Estimates for ideal, clean interfaces

| formula | method | W_sep [J/m²] |
|---|---|---|
| Fm-3m PbTe(110) on Pm-3m SrTiO3(110) | ML-predicted r2SCAN+rVV10 | 0.51 |
| Fm-3m Rh2P(110) on Pm-3n V3Si(110) | ML-predicted r2SCAN+rVV10 | 4.6 |
| film of MoTe₂ (0001) (P6₃/mmc) on Sr₂Ge (100) (Pnma) | ML-predicted r2SCAN+rVV10 | 0.64 |
| P-3m1 Ge2As2Te5(0001) on Fm-3m ZrO2(111) | ML-predicted r2SCAN+rVV10 | 0.3 |